Values estimated by a neural network for real and hypothetical materials (not simulated directly):

Within ML-r2SCAN+rVV10, amorphous Zr87Al13 oxide (remark: a learned potential made the glass) is found to have a Young's modulus of 142 GPa.

melt-quenched amorphous 63.9B2O3·36.1WO3 was studied in ML-r2SCAN+rVV10 (remark: a learned potential made the glass), where its Young's modulus equals 32.8 GPa.